According to ML-r2SCAN with HSE06 band edges, a germanium-site vacancy in Ag<sub>2</sub>SrGeS<sub>4</sub> (space group I-4, tetragonal) (in the growth regime where the defect forms most readily) (remark: further charges may be stable) has a formation energy with Fermi level at valence band top (charge +1) of 1.83 eV.
According to ML-r2SCAN with HSE06 band edges, the hydrogen interstitial in Ca<sub>2</sub>Ga(CN<sub>2</sub>)<sub>2</sub>N (space group Pm, monoclinic) (in the growth regime where the defect forms most readily) (remark: further charges may be stable) has a formation energy with Fermi level at valence band top (charge +1) of -0.48 eV.